Rough figures, taken from calculations and perturbed at random.

The entry for a vertical SnSe2/GaTe heterostructure of monolayers (remark: this method failed a lab check: barrier for holes) records the approximate r2SCAN+rVV10 with HSE06 band edges hole barrier from the lower sheet into the upper as about 0.74 eV.
For reference, the approximate r2SCAN+rVV10 with HSE06 band edges hole barrier from the lower sheet into the upper for a vertical InSe/PtSSe heterostructure of monolayers (remark: this method failed a lab check: barrier for holes) is 0.0 eV.
For reference, the approximate r2SCAN+rVV10 with HSE06 band edges hole barrier from the lower sheet into the upper for a vertical PdSe2/MoSe2 heterostructure of monolayers (remark: this method failed a lab check: barrier for holes) is about 0.68 eV.
The predicted hole barrier from the lower sheet into the upper for a vertical SnS/In2Se3-down heterostructure of monolayers (remark: this method failed a lab check: barrier for holes), using approximate r2SCAN+rVV10 with HSE06 band edges, is -0.60 eV.
Question: For arsenene on WSi2N4 (remark: this method failed a lab check: barrier for holes), what is the hole barrier from the lower sheet into the upper in approximate r2SCAN+rVV10 with HSE06 band edges? Answer: about -0.5 eV.
The approximate r2SCAN+rVV10 with HSE06 band edges number for the hole barrier from the lower sheet into the upper of a vertical Mg(OH)2/SnSe2 heterostructure of monolayers (remark: unreliable, as it has next to no gap; this method failed a lab check: barrier for holes) is about -0.23 eV.
Entry for Bi2Te2Se on GaTe (remark: this method failed a lab check: barrier for holes): approximate r2SCAN+rVV10 with HSE06 band edges hole barrier from the lower sheet into the upper = about 0.55 eV.
For the hole barrier from the lower sheet into the upper of a vertical SrFI/PtTe2 heterostructure of monolayers (remark: this method failed a lab check: barrier for holes), approximate r2SCAN+rVV10 with HSE06 band edges yields 2.79 eV.
The approximate r2SCAN+rVV10 with HSE06 band edges data give the hole barrier from the lower sheet into the upper for a vertical HfNBr/MoSi2N4 heterostructure of monolayers (remark: this method failed a lab check: barrier for holes) as 1.13 eV.
Within the approximate r2SCAN+rVV10 with HSE06 band edges approximation, the hole barrier from the lower sheet into the upper for CdCl2 on MoSTe (remark: this method failed a lab check: barrier for holes) takes the value about 4.4 eV.
Approximate r2SCAN+rVV10 with HSE06 band edges puts the hole barrier from the lower sheet into the upper for a vertical SnO/CH heterostructure of monolayers (remark: this method failed a lab check: barrier for holes) at 0.83 eV.
In the case of a vertical InOCl/CdPSe3 heterostructure of monolayers (remark: this method failed a lab check: barrier for holes), the hole barrier from the lower sheet into the upper from approximate r2SCAN+rVV10 with HSE06 band edges is about 2.7 eV.
With approximate r2SCAN+rVV10 with HSE06 band edges, the hole barrier from the lower sheet into the upper for a vertical WSi2N4/SnSe2 heterostructure of monolayers (remark: unreliable, as it has next to no gap; this method failed a lab check: barrier for holes) is about -1.2 eV.
The hole barrier from the lower sheet into the upper that approximate r2SCAN+rVV10 with HSE06 band edges assigns to a vertical In2Se3-oct/MoO3 heterostructure of monolayers (remark: unreliable, as it has next to no gap; this method failed a lab check: barrier for holes) is about -2.49 eV.
Approximate r2SCAN+rVV10 with HSE06 band edges hole barrier from the lower sheet into the upper for a vertical MgPSe3/MoSi2N4 heterostructure of monolayers (remark: this method failed a lab check: barrier for holes): about 0.69 eV.
The approximate r2SCAN+rVV10 with HSE06 band edges value of the hole barrier from the lower sheet into the upper for a vertical YOI/In2Se3-tet heterostructure of monolayers (remark: this method failed a lab check: barrier for holes) is 1.14 eV.
The short answer is that the approximate r2SCAN+rVV10 with HSE06 band edges hole barrier from the lower sheet into the upper for LaOCl on HfS2 (remark: this method failed a lab check: barrier for holes) is about 1.73 eV.
